{"formula": "trigonal SiO2", "sg": "P3221", "case": "I atom occupying an O lattice site (IO)", "xc": "ML-r²SCAN", "remark": "further charges may be stable", "transition level above valence band (0/-1) [eV]": 5.42}